We note that BiMnTeO6 has an ML-estimated CTE of 8 10⁻⁶/K.